Surrogate-model predictions for known or invented materials.

Crystal, Space group, Case, Functional, Remark, (+1/0) charge transition level above the VBM [eV]
Ga4Sb3As, P-43m, Si on Ga's site, ML-r2SCAN+rVV10 with HSE06 band edges, further charges may be stable, 0.5
NaLaGa4S8, No. 70, Mg replacing Na, ML-r2SCAN with HSE06 band edges, further charges may be stable, 3.0
ordered In0.75Ga0.25As, No. 215, Ag replacing As, ML-r2SCAN+rVV10 with HSE06 band edges, further charges may be stable, 0.3
CdGeAs2, No. 122, As-on-Ge antisite defect, ML-r2SCAN+rVV10 with HSE06 band edges, further charges may be stable, 0.5
NaSmSe2, R-3m, Ca on Na's site, ML-HSE06, further charges may be stable; 4f levels left out, 2.5
Ba3Al2F12, No. 58, Si replacing Al, ML-r2SCAN with HSE06 band edges, further charges may be stable, 7.4
Mg2NbIr, No. 216, Ni replacing Mg, ML-HSE06, further charges may be stable, 0.1
TbErAg2S4, No. 35, Co replacing Er, ML-r2SCAN with HSE06 band edges, further charges may be stable; 4f levels left out, 0.1
Cu2HgSiTe2Se2, No. 5, Mg replacing Cu, ML-HSE06, further charges may be stable, 0.8
La3AlO6, No. 38, La-on-Al antisite defect, ML-HSE06, further charges may be stable, 0.9
Sr(OCN)2, No. 15, N vacancy, ML-DD-RSH-CAM, further charges may be stable, 4.2
MoSeS, P-3m1, Ni on Mo's site, ML-r2SCAN+rVV10 with HSE06 band edges, further charges may be stable, 0.1
MgAl2S4, Pnma, Fe on Mg's site, ML-r2SCAN with HSE06 band edges, further charges may be stable, 1.3
ZnBe3Se4, No. 215, Zr replacing Zn, ML-r2SCAN with HSE06 band edges, further charges may be stable, 2.3
ordered Mg0.25Hg0.5Cd0.25Te, No. 121, In replacing Mg, ML-HSE06, further charges may be stable, 1.1
CuHg2AlSe4, No. 82, Mn replacing Cu, ML-r2SCAN+rVV10 with HSE06 band edges, further charges may be stable, 0.9
C4H6N4O8, P-1, Pm on C's site, ML-r2SCAN with HSE06 band edges, further charges may be stable; 4f levels left out, 1.9
Rb5CuO2S, No. 123, O self-interstitial, ML-DD-RSH-CAM, further charges may be stable, 1.2
CsZnCl3, No. 62, Zn vacancy, ML-r2SCAN+rVV10 with HSE06 band edges, further charges may be stable, 0.9
Sr2ZnPdO5, No. 36, Al replacing Zn, ML-DD-RSH-CAM, further charges may be stable, 2.0
Be2ZnSiS4, No. 121, Be-on-Zn antisite defect, ML-DD-RSH-CAM, further charges may be stable, 0.1
AgCd2GaS4, I-42m, Bi on Cd's site, ML-r2SCAN with HSE06 band edges, further charges may be stable, 1.8
InN, No. 186, O replacing N, ML-HSE06, further charges may be stable, 0.7
CdAlSbSe, No. 31, Cl replacing Se, ML-r2SCAN+rVV10 with HSE06 band edges, further charges may be stable, 1.5
Ca3SiO, No. 62, F replacing O, ML-HSE06, further charges may be stable, 0.6
Pb2PtSe2, No. 1, Co replacing Pt, ML-HSE06, further charges may be stable, 0.1
SrLaAgSe2S, No. 63, Eu replacing Sr, ML-DD-RSH-CAM, further charges may be stable, 0.7
HgZn4Te4S, Imm2, Al on Zn's site, ML-HSE06, further charges may be stable, 1.6
CdBeSe2, No. 122, Se-on-Cd antisite defect, ML-DD-RSH-CAM, further charges may be stable, 0.8
La9Sc3Al2As4O27, Pnma, La vacancy, ML-r2SCAN with HSE06 band edges, further charges may be stable, 0.6
ordered Hg0.25Zn0.75Te, No. 215, Te-on-Zn antisite defect, ML-HSE06, further charges may be stable, 0.4
GeTe2, No. 14, I replacing Te, ML-HSE06, further charges may be stable, 0.7